Estimates from a network trained on simulations for materials that may not exist.

1. monoclinic digallium triselenide (space group P2_1/m), Te dopant on a Se site: ML-r2SCAN+rVV10 with HSE06 band edges (remark: further charges may be stable) transition level above valence band (0/-1) 1.88 eV
2. Al2O3 (space group Pbcn), Sr on Al's site: ML-r2SCAN with HSE06 band edges (remark: further charges may be stable) transition level above valence band (0/-1) 2.03 eV